# Properties predicted by machine learning for possibly hypothetical materials (not simulated directly)

Crystal	Space group	Case	Functional	Remark	Result
Mg8B5N10I	Imma	Zr-for-B substitution	ML-hybrid DFT (HSE06)	further charges may be stable	(1+/0) defect level above the top of the valence band 2.8 eV
Zn2SiF8	C2/m	-	ML-r2SCAN+U	-	enthalpy of formation -3.0 eV/atom
Ca2AsI (10-14) (R-3m) on Y2C (0001) (R-3m)	-	-	ML-r2SCAN+rVV10	this method failed a lab check	work per unit area to separate the interface into two free surfaces 1.2 J/m²
Hg3BeSe4	I-42m	-	ML-hybrid DFT (HSE06)	-	high-frequency relative permittivity 9
Ga8BiP7	Pbam	-	ML-DFT (r2SCAN)	-	average linear thermal expansion coefficient at 300 K 7 ×10⁻⁶ K⁻¹
LaS on SiGe(110)	-	-	ML-DFT (r2SCAN)	-	specific interface energy γi 0.9 J/m²
In5Se	P4/mmm	-	ML-r2SCAN+D4	-	enthalpy of formation -0.1 eV/atom
InAs0.8125P0.1875/GaP heterostructure grown on GaP(001)	-	-	ML-HSE06 + spin-orbit coupling	this method failed a lab check	valence-band edge of the first layer above that of the second layer 0.9 eV
Cd0.875Mg0.125Se0.25Te0.75/Hg0.3125Zn0.5625Cd0.125Te heterostructure grown on CdTe(001)	-	-	ML-HSE06 + spin-orbit coupling	this method failed a lab check	conduction-band edge of the second layer above that of the first layer -0.1 eV
film of a-Ti0.9Ga0.1O1.42N0.35 on GaN	-	-	ML-r2SCAN with hybrid band edges	a learned potential made the glass; this method failed a lab check	conduction-edge offset (insulator minus the semiconductor) 0.3 eV
YTi11InIr	P-1	-	ML-DFT (r2SCAN)	-	plasma energy 1.6 eV
ScAl2CON	R-3m	-	ML-hybrid DFT (HSE06)	-	high-frequency relative permittivity 6.1
YbZrGe	Pnma	-	ML-DFT (r2SCAN)	-	plasma energy 1.5 eV
a-In0.55Al0.32Sn0.13O1.565	-	-	ML-r2SCAN+rVV10	a learned potential made the glass	formation energy E_f -2.2 eV/atom
AgMgVO4	Pnma	interstitial H atom	ML-r2SCAN with HSE06 band edges	further charges may be stable	acceptor ionization energy (0/1−) 3.6 eV
Al3Sc(111) on Ti-ended PbTiO3(100) (tetragonal perovskite structure)	-	-	ML-r2SCAN+rVV10	this method failed a lab check	reversible work per unit area to separate the interface into two free surfaces 1.5 J/m²